# Approximate values from a learned model for known or invented materials (not simulated directly)

1. Li₂PtAs (space group F4̄3m, No. 216), (100) slab: ML-r2SCAN workfunction 3.63 eV